Calculated results with some random noise added

wurtzite GaN, complex of substitutional As on the N sublattice and a N vacancy by approximate HSE06 → E(+1/0) − E_VBM 2.72 eV
β-Si3N4, O atom occupying a N site by approximate HSE06 (remark: the host may rearrange around O_N(-1); the host may rearrange around O_N(-3); some electrons of O_N(-3) may be the host's own) → -1/-3 charge-state transition energy above the VBM 5.05 eV
m-HfO2, first-neighbour pair formed by S substituting for O and S occupying one O site by approximate HSE06 (remark: S_O–S_O(+6) may not be converged; the host may rearrange around S_O–S_O(+6); a level of S_O–S_O may be missing) → thermodynamic charge transition level (+6/+4) from the valence band 1.17 eV
4H-SiC, Be in place of one Si atom next to P replacing a Si atom by approximate HSE06 → ε(0/-1) referenced to the valence band edge 0.85 eV
C (Fd-3m), vacant C site by approximate HSE06 → transition level above valence band (-1/-2) 4.6 eV